Estimated by a model fitted to DFT

ML-r2SCAN+rVV10 run on TiSi(210) deposited on TiSe(10-10) finished: work of separation = 1.37 J/m²
ML-r2SCAN+rVV10 run on Pt2Ge(11-21) deposited on WC(11-20) finished: work of separation = 4.01 J/m²